{"compound": "Rb4Sn2Br10ClF", "space_group": "P-4, no. 81", "method": "ML-r²SCAN+rVV10", "hole effective mass mp* [m0]": 2.9}